formula  symmetry  functional  result
monoclinic Cs2SbHCl6  Cm, No. 8  ML-HSE06 with spin-orbit coupling where it matters, averaged at 300 K, over all directions  ⟨mh*⟩ (HSE06) 1.72 m_e
monoclinic BiV2Hf4YO16  Cc, No. 9  ML-DFT (r2SCAN)  hole mass 5.6 m_e
tetragonal Au3ScSm2Sb4  I-42d, No. 122  ML-DFT (r2SCAN)  hole mass 0.72 m_e
orthorhombic NaGe3N4  Aea2, No. 41  ML-r2SCAN+rVV10  hole mass 2.01 m_e
CaBi2(O2)(PO4)2  Fdd2  ML-DFT (r2SCAN)  hole mass 1.68 m_e
monoclinic MnSiP5  C2/m, No. 12  ML-DFT (r2SCAN)  hole mass 1.09 m_e
triclinic GaSO4F  P-1, No. 2  ML-DFT (r2SCAN)  hole mass 4.1 m_e
Tl2PtI6  P21/c  ML-r2SCAN+rVV10  hole mass 1.39 m_e
monoclinic C4H32Ca3Se26P2  C2/c, No. 15  ML-r2SCAN+rVV10  hole mass 5.9 m_e
La2SiO4S  Pbcm  ML-DFT (r2SCAN)  hole mass 1.29 m_e
orthorhombic Ti2CaNaK2F13  Cmcm, No. 63  ML-DFT (r2SCAN)  hole mass 14.9 m_e
monoclinic Te3SeO8  P2_1/c, No. 14  ML-DFT (r2SCAN)  hole mass 2.79 m_e
Mg4Ti2AgWO12  Cmm2  ML-DFT (r2SCAN)  hole mass 3.6 m_e
monoclinic TaLiS2F2  P2_1/c, No. 14  ML-DFT (r2SCAN)  hole mass 1.33 m_e
triclinic ZrZn12Ge5O24  P1, No. 1  ML-DFT (r2SCAN)  hole mass 5.3 m_e
cubic Be3MgS4  P-43m, No. 215  ML-DFT (r2SCAN)  hole mass 0.95 m_e